Estimates for ideal, clean interfaces

face-centered cubic Rh(111) on trigonal SrMg2N2(10-11)
functional: ML-r²SCAN+rVV10
remark: this method failed a lab check: work of separation
work of separation: 1.78 J/m2

CuAu-I-type MnPt(001) on orthorhombic FeB(210)
functional: ML-r²SCAN+rVV10
work of separation: 3.98 J/m2